Estimates from a network trained on simulations for real and hypothetical materials (not simulated directly).

ML-DFT-r2SCAN run on Mg15ZnTe16 (Cmm2) finished: electronic permittivity by r2SCAN = 5.2
ML-HSE06 + SOC run on junction between Si and GaAs, pseudomorphic on Ge(001) (remark: this method failed a lab check) finished: electron barrier from the first layer into the second = 0.7 eV
ML-DFT-r2SCAN run on Y2ZrO5 (Pnma) finished: static dielectric constant = 19
ML-r2SCAN with HSE06 band edges run on AlInO₃ (Pna2₁, no. 33), native oxygen interstitial, in the growth that favours it most (remark: further charges may be stable) finished: formation energy with Fermi level in mid gap = 3.1 eV
ML-DFT-r2SCAN run on ordered In₁.₅Ga₀.₅O₃ (Cmc2₁, no. 36) finished: electron effective mass = 0.20 m_e
ML-DFT-HSE06 run on Cs₂PbTh₂S₆ (C2/m, no. 12) finished: estimated band gap = 3.3 eV
ML-r2SCAN+rVV10 run on K₃Al₄Po₆Te₂Au (I4/mcm, no. 140) finished: electron effective mass = 0.3 m_e
ML-DFT-r2SCAN run on Ti (P63/mmc), dilute Ni solute finished: heat of solution from its element = 0.3 eV